Predictions of a model fitted to DFT for possibly hypothetical materials

When Ba6RaMn4InO18 (space group P63/mmc) is calculated with ML-hybrid DFT (HSE06), the predicted E_g is 1.02 eV.
When a (001)-oriented Rb₂NaAl₃Sn₂Ge₄F₂₄ surface (space group C2/m) is calculated with an ML model of the study of adsorption in HSE06+D4 (starting from r²SCAN's structures), the HCOO adsorption energy (HSE06+D4) is -0.11 eV.
When Sr₃Li₃La₄Te₃N₅ (space group Pca2₁) is calculated with ML-r²SCAN+rVV10, the formation energy is -1.48 eV/atom.
When amorphous Se15Te85 is calculated with ML-r²SCAN with HSE06's shift (remark: a learned potential made the glass; this method failed a lab check), the predicted optical gap E_opt from Tauc extrapolation is 0.51 eV.
When amorphous SiO2/HfO2 with an oxide layer of 75% Tl and 25% Sr is calculated with ML-DFT (r2SCAN) (remark: a learned potential made the glass; this method failed a lab check; the HfO2 is largely crystalline), the V_th shift is -1.179 V.
We ran ML-r²SCAN+rVV10 with HSE06 band edges on Al vacancy in AgAlP2Se6 (space group P-31c) (remark: further charges may be stable) and found that its (1-/0) level relative to the valence band maximum is 0.36 eV.
When Hf₇Mn₂NbZn₁₆O₃₆ (space group C2) is calculated with ML-r²SCANh, the formation energy is -2.45 eV/atom.
We ran an ML model of a learned potential on glassy Ge₇₁Ga₄Si₄Te₂₁ and found that its ρ is 4.98 g/cm^3.